This document contains no calculations or measurements, only machine-learned estimates of what each named method would give. Some random noise has been added.

ML-hybrid DFT (HSE06) E_bind for neutral defects (positive = bound) for a vacancy of Si next to interstitial Mn in beta-Si3N4 (P63/m): 10.0 eV.
The predicted Eb for neutral pair from neutral constituents (energy cost of separating the pair) for the Pd–Cu complex (Pd_Sc–Cu_i) in C-type O3Sc2, using ML-hybrid DFT (HSE06), is about 1.98 eV.
We consider the Br-Ca pair (Br_O–Ca_La) in A-lanthanum oxide, for which the ML-hybrid DFT (HSE06) binding energy (positive if they attract) (between neutral defects) is 4.3 eV.
For Be on the Si sublattice where NbSi₂ meets SiGe(110) (remark: an idealized interface), we find the ML-DFT (r2SCAN) segregation energy to be about -1.6 eV.
In ML-hybrid DFT (HSE06), the Eb (neutral pair from neutral constituents, energy cost of separating the pair) associated with a complex of an interstitial lithium atom and titanium at a substitutional site in Ge is about 0.8 eV.
Within ML-hybrid DFT (HSE06), the association energy (positive means attraction) for neutral pair from neutral constituents for Cd on Ge's site next to Ru on Si's site in zinc-blende SiGe (F-43m, an ordered alloy) comes to 0.31 eV.
Evaluating the binding energy (positive if they attract) (between neutral defects) for the (Be_Al + Cd_Al) complex in alpha-Al2O3 with ML-hybrid DFT (HSE06) gives 0.21 eV.
With the ML-hybrid DFT (HSE06) functional, the binding energy (positive if they attract) (between neutral defects) for the complex formed by indium incorporated on the germanium sublattice and carbon incorporated on the oxygen sublattice in α-quartz GeO2 (P3121, #152) works out to 2.5 eV.
For reference, the ML-hybrid DFT (HSE06) complex binding energy for neutral pair from neutral constituents (positive = bound) for the Li$_{Ca}$–Ti$_{Ca}$ pair in fluorite CaF$_{2}$ is about 7.1 eV.
Modelling the Bi2N2V complex in diamond cubic Si (Fd-3m, cubic) with ML-hybrid DFT (HSE06), one finds that the total binding energy (neutral cluster relative to all its separate neutral parts, positive if bound) is 8.65 eV.
Using ML-hybrid DFT (HSE06), we find that the interstitial trapping energy for the complex formed when the Pt_i defect joins a dopant-vacancy complex of composition N4V in diamond cubic Si (Fd-3m) (remark: all defects neutral) is -0.2 eV.
The table lists the ML-DFT (r2SCAN) energy of segregation (dopant at the optimal interface site minus dopant in the semiconductor) for a single F interstitial at the junction of Pb and Si(001) (remark: an idealized interface) as -2.4 eV.
